Estimates for ideal, clean interfaces

## nickel(001)–Ti-terminated Mn5Si3-structured pentatitanium trisilicide (10−11) interface
ML-predicted r²SCAN+rVV10 results
remark: this method has passed no lab check, and failed one on pairs that react
work of separation: 4.48 J/m²